Surrogate-model predictions

Within ML-estimated r²SCAN+rVV10, P21/c MoO2(010) on Fm-3m Co2MnGe(100) is found to have a work of separation of 2.39 J/m².